crystal  space group  method  transverse sound speed [km/s]
titanium thallium chromium carbide (TiTl2CrC)  P3m1  ML-r2SCAN+rVV10  2.08
Al2Mg6Ni12Pt3Zn  C2221  ML-r2SCAN meta-GGA  2.85
Cl2FH5N2O3S7  P-1  ML-r2SCAN+rVV10  1.68
intermetallic Hf4ZrCu  P4/mmm  ML-r2SCAN meta-GGA  2.07